# Properties predicted by machine learning for real and hypothetical materials

triclinic C3H4N3ORbS3 (#2), one carbon and one hydrogen atom with their lattice sites swapped, charge: 0
functional: ML-DFT-r2SCAN
swap energy ΔE_swap for two nearby atoms: 1.41 eV

hexagonal Ti4PdN3 (#194), one palladium and one titanium atom with their lattice sites swapped, charge: 0
functional: ML-DFT-r2SCAN
swap energy ΔE_swap for two nearby atoms: 2.61 eV